Task: estimate the ML-r2SCAN+rVV10 with HSE06 band edges result for SrNb2O6 (010) with a Sr (0001) overlayer (remark: this method failed a lab check).
Answer: φBn 0.24 eV

Task: estimate the ML-r2SCAN+rVV10 with HSE06 band edges result for triclinic HfZrO4 (001) [baddeleyite (001)] with a ZrH2 (112) overlayer (remark: this method failed a lab check).
Answer: φBn 0.98 eV

Task: estimate the ML-r2SCAN+rVV10 with HSE06 band edges result for Zn2SnO4 (011) [spinel (111)] with a Sn (101) overlayer, coincidence cell 2 (remark: this method failed a lab check).
Answer: φBn 0.03 eV

Task: estimate the ML-r2SCAN+rVV10 with HSE06 band edges result for Pm-3m YMg(100) on R-3c InF3(11-20) (remark: this method failed a lab check).
Answer: φBn -0.10 eV

Q: What does ML-r2SCAN+rVV10 with HSE06 band edges give for MgO (100) with a ThP (100) overlayer (remark: this method failed a lab check)?
A: The φBn is 2.50 eV.

Task: estimate the ML-r2SCAN+rVV10 with HSE06 band edges result for As2Se3 (010) with a Nb (110) overlayer (remark: this method failed a lab check).
Answer: φBn 1.26 eV

Q: What does ML-r2SCAN+rVV10 with HSE06 band edges give for InSb (110) with an Ag (111) overlayer (remark: this method failed a lab check)?
A: The φBn is -0.18 eV.

Q: What does ML-r2SCAN+rVV10 with HSE06 band edges give for CdAs2O6 (10-11) with a Ta2N (0001) overlayer, coincidence cell 3 (remark: this method failed a lab check)?
A: The φBn is 0.26 eV.

Q: What does ML-r2SCAN+rVV10 with HSE06 band edges give for CaMoO4 (112) with an AuSn (10-10) overlayer (remark: this method failed a lab check)?
A: The φBn is 0.63 eV.

Task: estimate the ML-r2SCAN+rVV10 with HSE06 band edges result for ZnRh2O4 (100) with an Ac (111) overlayer (remark: this method failed a lab check).
Answer: φBn 1.29 eV

Q: What does ML-r2SCAN+rVV10 with HSE06 band edges give for Cu2ZnSiTe4 (001) with a BaMoO3 (100) overlayer (remark: this method failed a lab check)?
A: The φBn is 0.17 eV.

Q: What does ML-r2SCAN+rVV10 with HSE06 band edges give for tetragonal ZrO2 (001) with a Nb5Si3 (110) overlayer, coincidence cell 2 (remark: this method failed a lab check)?
A: The φBn is 1.13 eV.